Values estimated by a neural network for known or invented materials

With ML-r2SCAN+rVV10 with HSE06 band edges, we obtain for the FeAl6(111)/indium arsenide (111)A interface (remark: this method failed a lab check) an electron barrier of -0.19 eV.
Calculations on NbCu6Pt2 (space group C2/m) with ML-DFT (r2SCAN) yield a predicted band gap of 0.00 eV.
Calculations on Ba3Hf2Sb3(0001) (space group P63/mcm) with ML-DFT (r2SCAN) yield a work function of 2.34 eV.
With ML-DFT (r2SCAN), we obtain for Sb4Se3SO2 (space group P-3m1) (temperature: 300) a mean lattice thermal conductivity with one isotope of each element at 300 K by the Boltzmann equation in r2SCAN of 1.35 W/(m K).
Calculations on Pm2In3Sb3S12 (space group Imm2) with ML-r2SCAN, without spin-orbit coupling yield a mean electron effective mass of 0.52 electron masses.
With ML-DFT (r2SCAN), we obtain for Pt3PdAl4 (space group P4/mmm) a formation energy of -1.01 eV per atom.
Calculations on a-SiAsSb (atomic ratio Si:As:Sb = 15:27:58) with ML-r2SCAN+rVV10 (remark: a learned potential made the glass) yield a formation energy of 0.12 eV/atom.
Calculations on Hf4CuSi4/aluminum nitride (000-1) with ML-DFT (r2SCAN) yield an interface energy of 2.07 J/m².
With ML-DFT (r2SCAN), we obtain for TiZrCu amorphous alloy (atomic ratio Ti:Zr:Cu = 74:18:8) (remark: a learned potential made the glass; the modulus is about 15% above a fully relaxed glass's) a Young's modulus of 80 GPa.
Calculations on a neutral missing silicon atom in Y4Sc2Si3Po2Te (space group Cm) (Si-rich) with ML-DFT (r2SCAN) yield a formation energy of 2.29 eV.
Calculations on Sr3LaFe2Ta2O12 (space group P1) with ML-hybrid DFT (HSE06) yield an electronic permittivity of 4.78.
With an ML model of a dielectric-dependent hybrid + SOC, we obtain for β-In0.5Ga1.5O3/β-Al1.25In0.25Ga0.5O3 on a (010) β-Ga2O3 substrate (remark: this method failed a lab check) an electron barrier from the first layer into the second of 1.26 eV.
With ML-r2SCAN+rVV10, we obtain for the zinc(0001)/tantalum disilicide (0001) (C40 structure) interface (remark: this method failed a lab check) a work of separation of 2.34 J/m².
With ML-DFT (r2SCAN), we obtain for Ga3In (space group P63/mmc) a bulk modulus of 52 GPa.
Calculations on potassium niobate/lead titanate on a (001) LaScO3 substrate with an ML model of a dielectric-dependent hybrid + SOC (remark: this method failed a lab check) yield a hole barrier from the first layer into the second of -0.81 eV.
With ML-DFT (r2SCAN), we obtain for the interface between crystalline AlC and a-HfO2 (remark: a learned potential made the glass; this method failed a lab check) an effective work function of 3.55 eV.
Calculations on Mg9Zn5S14 (space group P42/mcm) with ML-DFT (r2SCAN) yield an electronic permittivity of 4.50.
Calculations on NaTa0.75Nb0.25O3/PbTiO3 on Ba0.5Sr0.5Sn0.25Ge0.75O3(001) with an ML model of a dielectric-dependent hybrid + SOC (remark: this method failed a lab check) yield an electron barrier from the first layer into the second of -0.24 eV.
With ML-DFT (r2SCAN), we obtain for Y5Co2MoIr7Au2 (space group P-1) a resistivity at 300 K of 86 μΩ cm.
With ML-r2SCAN+rVV10 with HSE06 band edges, we obtain for manganese incorporated on the germanium sublattice in Ag2CdGeTe2Se2 (space group C2) (in the growth that favours it most) (remark: further charges may be stable) a formation energy with Fermi level in mid gap of 1.01 eV.
With ML-DFT (r2SCAN), we obtain for RuRhSn5 (space group P4/mmm) a predicted band gap of 0.00 eV.
Calculations on Li on Mg's site in Mg2SnGeN4 (space group Pmn21) with ML-r2SCAN with HSE06 band edges (remark: further charges may be stable) yield a transition level above valence band (0/-1) of 1.03 eV.
Calculations on NaCdPO4 (space group Pnma) with ML-DFT (r2SCAN) yield a mean linear thermal expansion at 300 K of 13.0 ppm/K.
Calculations on K2LaBr5 (space group Pnma) with ML-r2SCAN+rVV10 yield a mean electron effective mass of 24.7 electron masses.